According to ML-DFT-r2SCAN, CuBaP (10-12) (P6_3/mmc) has a work function φ of 2.56 eV.
At the ML-DFT-r2SCAN level, Ru6CaSr2O24 (C2/m) shows an incompressibility of 26.3 GPa.